Crystal & Space group & Case & Functional & Remark & Result \\
\hline
film of tetragonal TaP (001) on hexagonal V₂AlC (0001) & - & - & ML-r2SCAN+rVV10 & this method failed a lab check & work of separation 5.54 J m-2 \\
Rh₃In(110) slab & #225 & - & ML-RPBE & - & RPBE adsorption energy of C 1.56 eV \\
Dy₂TaO₆ & #136 & - & ML-r2SCAN, quasi-harmonic to first order & - & direction-averaged linear expansion coefficient αL(300 K) computed with the r2SCAN functional 5.0 ppm/°C \\
CsSeF₅ & #57 & - & ML-r2SCAN+rVV10 & - & formation energy -2.33 eV per atom \\
Ti5Sn3 on CdTe(001) & - & - & ML-r2SCAN with HSE06 band edges & this method failed a lab check & n-type Schottky barrier 0.34 eV \\
monolayer Sb₂Te₃ on a Sn (101) electrode & - & - & ML-r2SCAN+rVV10 with HSE06 band edges & this method failed a lab check & n-type Schottky barrier -0.15 eV \\
SrPd₄As₂ & #65 & - & ML-r2SCAN meta-GGA & - & bulk modulus B0 95 GPa \\
cubic Cs₂TeCl₆ (110)/orthorhombic Ag₂BaSnS₄ (001) & - & - & ML-r2SCAN+rVV10 with HSE06 band edges & - & VBO (film − the substrate) -2.24 eV \\
SrTl₂Cr₂Ga₂O₁₁ & #2 & - & ML-r2SCAN meta-GGA & - & direction-averaged coefficient of linear thermal expansion (CLTE) at 300 K 14.9 ppm/°C \\
Fe₄Ti₃O₁₀ & #42 & N substituting for O & ML-r2SCAN with HSE06 band edges & further charges may be stable & trap level Et − Ev (0/-1) 0.64 eV \\
Ag₂TeF₆ & #164 & - & ML-r2SCAN0 & - & ε(0) 12.6 \\
UBr₃F & #12 & - & ML-r2SCAN meta-GGA & - & ε(0) 9.8 \\
La5Sb3 & P63/mcm & - & ML-r2SCAN meta-GGA & - & electrical resistivity at 300 K 91 μΩ-cm \\
AuPt8In2 & Immm & - & ML-r2SCAN meta-GGA & - & formation energy -0.23 eV per atom \\
Nb₂Ni₃Ge₄ & #10 & - & ML-r2SCAN meta-GGA & - & G-modulus 79 GPa \\
Hf₄AlC₂ & #63 & - & ML-DFT (PBEsol) & - & formation energy -0.72 eV per atom \\